A fitted model's guesses (not first-principles results)

Crystal, Space group, System, Functional, Remark, Result
orthorhombic Sc3SeSNO, Pmn21, -, ML-r2SCAN meta-GGA, -, electron band mass 1.13 mₑ
amorphous Ge83Sc17 oxynitride with 19% N, -, -, ML-r2SCAN meta-GGA, a learned potential made the glass, estimated electronic gap counting tail states 2.92 eV
"melt-quenched amorphous Ta–Ti–Al–O (14.9 at.% Ta, 11.7 at.% Ti, 5.1 at.% Al and 68.3 at.% O)", -, -, ML-r²SCAN with HSE06's shift, a learned potential made the glass; this method failed a lab check, estimated E_g (Tauc) 4.32 eV
orthorhombic KSi2GeAs3, Pmn21, -, ML-r²SCAN+rVV10, -, modulus of rigidity (G) 16.5 GPa
LaIn3W5N8, P321, -, ML-HSE06 hybrid DFT, -, estimated E_gap 0.00 eV
Na2CuAsS4, I-4, B on S's site, ML-HSE06 hybrid DFT, further charges may be stable, ε(+/0) − E_v 0.75 eV
interface between ZnO0.73N0.18 and GaN, -, -, ML-r²SCAN with hybrid band edges, a learned potential made the glass; this method failed a lab check, barrier height for electrons going from GaN to Zn1O0.73N0.18 -0.78 eV
orthorhombic Ca2SnO4(101) on top of hexagonal WSe2(0001), -, -, ML-r²SCAN+rVV10 with HSE06 band edges, -, barrier height for holes going from Ca2SnO4 to WSe2 -1.27 eV
rhombohedral Eu6MoO12, R-3, O-site vacancy, ML-HSE06 hybrid DFT, further charges may be stable, ε(+/0) − E_v 2.63 eV
"melt-quenched amorphous Ti–Si–O–N (18 at.% Ti, 16.6 at.% Si, 58.3 at.% O and 7.2 at.% N)", -, -, an ML model of a learned potential, -, mass per unit volume 3.17 g/cm³
VSe6ICl6, P-1, -, ML-r²SCAN+U+rVV10, -, electron band mass 4.7 mₑ
La2Ti4Al3Zn15Ag10, P-4m2, -, ML-r2SCAN meta-GGA, -, unscreened plasma frequency 2.60 eV
hexagonal Ba4SrIn6(30-31) slab, P-6m2, -, ML-r2SCAN meta-GGA, -, work function φ 2.69 eV
Ge4Se, Immm, -, ML-r2SCAN meta-GGA, -, modulus of rigidity (G) 36.4 GPa
monoclinic Sr6As2N, P21/c, "neutral As-site vacancy, under arsenic-rich conditions", ML-r2SCAN meta-GGA, -, E_form 3.75 eV
orthorhombic Sc3SnN2, Immm, -, ML-r²SCAN+rVV10, -, unscreened plasma frequency 4.06 eV
"melt-quenched amorphous Si–K–O (30.4 at.% Si, 5.8 at.% K and 63.8 at.% O)", -, -, ML-r²SCAN+rVV10, a learned potential made the glass, tensile modulus 51.7 GPa
1L α-In2Se3 (tetrahedral In down) on an Ag(111) electrode, -, -, ML-r²SCAN+rVV10, -, unrelaxed W_sep 0.55 J m-2
"melt-quenched amorphous Zr–Ca–O–N (27.2 at.% Zr, 10 at.% Ca, 59.7 at.% O and 3.1 at.% N)", -, -, ML-r²SCAN+rVV10, a learned potential made the glass, per-atom formation energy -3.48 eV per atom
orthorhombic Hf3Sc21Al24Ge16PtAu7, Pmmn, -, ML-r2SCAN meta-GGA, -, ΔH_f -0.74 eV per atom
In0.25Ga0.75As0.875Sb0.125/Zn0.625Cd0.375S0.5625Se0.4375 on GaP0.5Sb0.5(001), -, -, ML-HSE06+SOC, this method failed a lab check, barrier height for electrons going from In0.25Ga0.75As0.875Sb0.125 to Zn0.625Cd0.375S0.5625Se0.4375 0.19 eV
Ca4Ta7Al8V14In3, P31m, -, ML-r2SCAN meta-GGA, -, B_0 91 GPa
"melt-quenched amorphous In–Ga–Nb–Sn–O (13.5 at.% In, 12 at.% Ga, 6.6 at.% Nb, 4.4 at.% Sn and 63.5 at.% O)", -, -, ML-r²SCAN+rVV10, a learned potential made the glass, density (d) 5.95 g/cm³
monoclinic Mg4Pd2Ga5, P2/m, -, ML-r2SCAN meta-GGA, -, unscreened plasma frequency 6.03 eV